{"compound": "MgIn4P4S", "space_group": "P-1", "system": "S on P's site", "method": "ML-HSE06", "remark": "further charges may be stable", "charge-state transition level (+/0) referenced to the VBM [eV]": 1.68}
{"compound": "K2LiCrF6", "space_group": "Fm-3m", "method": "ML-HSE06", "optical permittivity ε_opt": 2.17}